Estimates from a network trained on simulations for real and hypothetical materials (not calculations)

formula & functional & n-type Schottky barrier height [eV] \\
\hline
Sn(100) on LiCl(001) (rock salt structure) & ML-r2SCAN+rVV10 with HSE06 band edges & 4.0 \\